C₈H₈S₄ (space group P2₁/c, #14) by ML-r2SCAN+rVV10 => shear modulus 6.1 GPa
Pm-3m KZnF3(100) on F-43m CdS(110) by ML-r2SCAN+rVV10 with HSE06 band edges => VBM of the film relative to the substrate -2.15 eV
R-3m RbYS2(10-14) on P63/mmc MoSe2(0001) by ML-r2SCAN+rVV10 (remark: this method failed a lab check) => work of separation per unit area 0.33 J/m2
junction between Ga₀.₅₆₂₅Al₀.₄₃₇₅As and GaSb₀.₃₇₅As₀.₆₂₅ grown on GaAs₀.₉₃₇₅Sb₀.₀₆₂₅(001) by ML-HSE06 + SOC (remark: this method failed a lab check) => VBM of the first layer relative to the second layer -0.77 eV